# Estimates from a network trained on simulations for materials that may not exist (not first-principles results)

Ni2Ti3MgO9 (Pm-3m); ML-r2SCAN, without spin-orbit coupling, over all directions; mean electron mass 1.49 m_e
amorphous 69.1SiO2–21.2Al2O3–9.7ZrO2 (mol%); ML-DFT (r2SCAN) (remark: a learned potential made the glass); static dielectric constant 5.75